Neural-network predictions for known or invented materials (not first-principles results)

At the ML-r2SCAN+rVV10 level, AgAs24La31Sb8 (R3m) shows a shear modulus of 37.0 GPa. According to ML-r2SCAN with HSE06's shift, 71SiO2-29PbO glass (mol%) (remark: a learned potential made the glass; this method failed a lab check) has a predicted optical band gap (Tauc) of 4.53 eV. At the ML-DFT-r2SCAN level, Cu4Ge3O8 (R-3m) shows a m_h of 5.0 m₀. According to ML-HSE06 + spin-orbit coupling, the interface of In0.3125Al0.6875As0.1875P0.8125 with In0.5Ga0.5As0.125P0.875, strained to GaAs0.875P0.125 (110) (remark: this method failed a lab check) has a valence band lineup (In0.3125Al0.6875As0.1875P0.8125 measured from In0.5Ga0.5As0.125P0.875) of -0.38 eV. According to ML-DFT-r2SCAN, a dilute Ru impurity in fcc platinum has an E_sol relative to the pure solute element of -0.08 eV. At the ML-HSE06 + spin-orbit coupling level, the interface of Si1−xGex (x = 0.375) with In0.0625Ga0.9375P0.6875Sb0.3125, strained to Si (001) (remark: this method failed a lab check) shows a valence band lineup (Si0.625Ge0.375 measured from In0.0625Ga0.9375P0.6875Sb0.3125) of -0.36 eV. According to ML-r2SCAN+rVV10, the Ti (0001)/PtSe2 monolayer junction has a work per unit area to rigidly separate the interface of 3.93 J m-2. According to ML-DFT-r2SCAN, B4DyTi4 (P42/nmc) has a ΔE_f of -0.66 eV/atom. At the ML-DFT-r2SCAN level, Al5Au10InSc3Zn (Amm2) shows a plasma frequency of 4.13 eV. At the ML-DFT-r2SCAN level, Ca3IrZn (Cmcm) shows a predicted electronic band gap of 0.00 eV. At the ML-DFT-r2SCAN level, BeO8Zn7 (F-43m) (remark: without LO-TO splitting) shows a highest-frequency Γ mode without LO–TO splitting of 636 cm⁻¹. According to ML-DFT-r2SCAN, N12P6SeZn4 (I-43m) has an effective mass of electrons of 0.68 m₀.